Estimates, from a fitted model

Columns: ML-estimated thermal conductivity k [W/m·K]; ML-estimated Young's modulus [gigapascals]; ML-estimated coefficient of linear thermal expansion [10⁻⁶/K]; ML-estimated modulus of compression [GPa]
RbSrF₃ is 2.37, 55, 22.0, 43
BeFe₁.₉₇₇Mo₀.₀₂₃O₄ is 9.1, 213, 8.2, 190
Ce₂Cd₉Si₃P₁₂ is 2.49, 88, 8.5, 72
SrCo0.16Ni1.84As2 is 14.4, 79, 17.3, 62
TaSbIr (F4̄3m, #216) is 7.0, 170, 7.1, 190
RbAs(WS₄)₂ is 1.27, 26.8, 23.4, 19
Cd₀.₃₇Hg₀.₆₃O is 3.38, 43.1, 9.2, 67
CsAg5S3 is 0.228, 34.3, 25.6, 39
CsSrCl₃ is 1.05, 27.1, 32.5, 22
Ti₇Mn₃SnO₁₈ is 2.23, 187, 8.0, 170
CdH₂ is 3.70, 37.7, 25.0, 28
N2Na2Si is 5.7, 119, 16.2, 80
Hg₀.₈₁Cd₀.₁₉Te is 0.94, 37.7, 4.8, 42
BaTi0.9Nb0.1O3 is 2.60, 181, 9.5, 120
SrRb₄SO₆ is 0.76, 40.5, 26.2, 37
ZnSiSbAs (I4̄2d, #122) is 7.2, 94, 6.7, 67
In₀.₉₅Ag₀.₄Cu₀.₅₅Ga₀.₀₅Te₂ is 1.61, 46.2, 8.4, 39
LaTbO₃ is 2.17, 172, 9.6, 140
AgSe is 2.35, 29.9, 18.4, 41
Bi0.05Sb0.95 is 12.2, 57, 12.7, 40
InSnTe₃ is 0.56, 33.8, 14.8, 29
Ba₃In₂As₄ is 1.09, 57, 13.2, 39
Ti₂Ru is 30.2, 185, 8.8, 180
Cl₃N is 1.58, 11.4, 36.9, 6.8